Crystal	Functional	Remark	Electron injection barrier [eV]
P6/mmm SrAg5(0001) on I4/mmm KrF2(112)	ML-r²SCAN+rVV10 with HSE06 band edges	this method failed a lab check	0.63
R-3m Bi(01-12) on R-3c LaAlO3(0001), fit 3	ML-r²SCAN+rVV10 with HSE06 band edges	this method failed a lab check	1.54
tetragonal AlGaAs$_2$(100) [zincblende (110)] covered by tetragonal TaAs(001)	ML-r²SCAN+rVV10 with HSE06 band edges	this method failed a lab check	0.99
P21/c MoO2(010) on F-43m CdSe(110)	ML-r²SCAN+rVV10 with HSE06 band edges	this method failed a lab check	0.27
cubic RuS$_2$(100) covered by cubic ScPt(110)	ML-r²SCAN+rVV10 with HSE06 band edges	this method failed a lab check	0.15
tetragonal CuGaSe$_2$(101) covered by tetragonal IrO$_2$(100)	ML-r²SCAN+rVV10 with HSE06 band edges	this method failed a lab check	0.80
monoclinic Ba$_2$TiO$_4$(001) covered by cubic Nb(110), lattice match 2	ML-r²SCAN+rVV10 with HSE06 band edges	this method failed a lab check	1.76
tetragonal TeO$_2$(101) covered by cubic Cr(111)	ML-r²SCAN+rVV10 with HSE06 band edges	this method failed a lab check	1.43
cubic YNiSb(110) covered by cubic ZrB$_{12}$(100)	ML-r²SCAN+rVV10 with HSE06 band edges	this method failed a lab check	0.20
Fm-3m Ag(111) on F-43m BeS(100)	ML-r²SCAN+rVV10 with HSE06 band edges	this method failed a lab check	2.03
orthorhombic ZnSb(100) covered by tetragonal CoSn$_2$(110)	ML-r²SCAN+rVV10 with HSE06 band edges	this method failed a lab check	0.61
orthorhombic Cu$_2$HgSiS$_4$(010) covered by tetragonal NbPd$_3$(112)	ML-r²SCAN+rVV10 with HSE06 band edges	this method failed a lab check	0.55
cubic Li$_3$Sb(110) covered by hexagonal Ti$_3$AlC$_2$(0001), lattice match 2	ML-r²SCAN+rVV10 with HSE06 band edges	this method failed a lab check	0.07
cubic SrO(100) covered by hexagonal Hf(0001)	ML-r²SCAN+rVV10 with HSE06 band edges	this method failed a lab check	0.37
tetragonal SnF$_4$(001) covered by cubic LaRu$_2$(111)	ML-r²SCAN+rVV10 with HSE06 band edges	this method failed a lab check	0.02
rhombohedral GeTe(11-20) covered by cubic Ba$_3$SnO(110)	ML-r²SCAN+rVV10 with HSE06 band edges	this method failed a lab check	0.29
rhombohedral Bi$_2$GeTe$_4$(0001) covered by cubic Ti$_2$C(100)	ML-r²SCAN+rVV10 with HSE06 band edges	this method failed a lab check	-0.37
cubic ZnGa$_2$O$_4$(100) covered by tetragonal In(101)	ML-r²SCAN+rVV10 with HSE06 band edges	this method failed a lab check	0.57
monoclinic TlAsS$_2$(001) covered by cubic AcH$_2$(110)	ML-r²SCAN+rVV10 with HSE06 band edges	this method failed a lab check	0.57
rhombohedral LaAlO$_3$(0001) covered by tetragonal Ti$_5$Si$_4$(001)	ML-r²SCAN+rVV10 with HSE06 band edges	this method failed a lab check	0.93
cubic TiNiSn(100) covered by hexagonal Zr(0001)	ML-r²SCAN+rVV10 with HSE06 band edges	this method failed a lab check	0.11
P6/mmm AlB2(10-11) on C2/c Ta2O5(100)	ML-r²SCAN+rVV10 with HSE06 band edges	this method failed a lab check	0.44
rhombohedral NaLuS$_2$(0001) covered by hexagonal Ta$_3$AlC$_2$(0001), lattice match 2	ML-r²SCAN+rVV10 with HSE06 band edges	this method failed a lab check	2.73
Fm-3m ScSb(100) on Pm-3m SrTiO3(100)	ML-r²SCAN+rVV10 with HSE06 band edges	this method failed a lab check	0.15